Estimates, from a fitted model

Columns: ML-estimated atomic volume [Å³ per atom]; ML-estimated Debye temperature θ_D [K]; ML-estimated thermal conductivity λ [W/(cm K)]
GeNiTa | 14.03 340 0.09
F2O6S2Sr | 14.08 300 0.012
Eu2Rh3 (Cmcm) | 19.47 200 0.12
BFeMg2O5 | 9.63 650 0.078
Bi2Mo2O11Sr2 | 15.11 300 0.015
CaNiSb2 | 23.2 270 0.17
DySn0.7Ge0.3Pd2 | 18.59 210 0.09
Na2PtC4P4 | 20.3 220 0.030
Co19C9N9 (C2/m) | 8.58 510 0.11
PrCrAsO | 17.78 270 0.032
GaH11C4N2BrAu | 11.57 210 0.014
FeNiBi4 | 23.5 150 0.066
Cl3CsH4N2O3P6 | 18.27 220 0.013
Cl2H5N7O2Re | 12.88 230 0.017
Br4GaK | 34.3 130 0.0062
F2S3SrTiZn | 18.04 320 0.014